Properties predicted by machine learning for possibly hypothetical materials

ordered Rb<sub>2</sub>KP<sub>0.5</sub>As<sub>0.5</sub> (P2) by ML-r2SCAN+rVV10 shifted to the HSE06 gap → linear absorption coefficient (direct transitions, 589 nm) 19 per μm
gallium diiodide (Pnna) by ML-r2SCAN+rVV10 shifted to the HSE06 gap → linear absorption coefficient (direct transitions, 589 nm) 0 per μm
Ge<sub>6</sub>H<sub>16</sub>Cl<sub>2</sub>P<sub>2</sub>Pd (Cc) by ML-r2SCAN+rVV10 shifted to the HSE06 gap → linear absorption coefficient (direct transitions, 589 nm) 0 per μm
K<sub>6</sub>Y<sub>3</sub>U<sub>2</sub>As<sub>3</sub>Se<sub>16</sub> (P1) by ML-r2SCAN+rVV10 shifted to the HSE06 gap → linear absorption coefficient (direct transitions, 589 nm) 4 per μm
RaCaSe2 (R-3m) by ML-r2SCAN shifted to the HSE06 gap+SOC → linear absorption coefficient (direct transitions, 589 nm) 0 per μm
Ba<sub>4</sub>Ni<sub>3</sub>O<sub>9</sub> (P321) by ML-r2SCAN shifted to the HSE06 gap → linear absorption coefficient (direct transitions, 589 nm) 0 per μm
Cr<sub>2</sub>AlMoO<sub>6</sub> (I4/mmm) by ML-r2SCAN+U shifted to the HSE06 gap → linear absorption coefficient (direct transitions, 589 nm) 0 per μm
CsHgAlF<sub>6</sub> (Imma) by ML-r2SCAN shifted to the HSE06 gap → linear absorption coefficient (direct transitions, 589 nm) 0 per μm
ordered Na<sub>0.5</sub>K<sub>0.5</sub>CaSb (P4mm) by ML-r2SCAN+rVV10 shifted to the HSE06 gap → linear absorption coefficient (direct transitions, 589 nm) 0 per μm
Y(SeO<sub>4</sub>)(OH) (P6<sub>3</sub>) by ML-r2SCAN shifted to the HSE06 gap → linear absorption coefficient (direct transitions, 589 nm) 0 per μm
CsBaSrGdTe5Se (Cm) by ML-r2SCAN+rVV10 shifted to the HSE06 gap → linear absorption coefficient (direct transitions, 589 nm) 9 per μm
LiScBr<sub>4</sub> (P2/m) by ML-r2SCAN+rVV10 shifted to the HSE06 gap → linear absorption coefficient (direct transitions, 589 nm) 0 per μm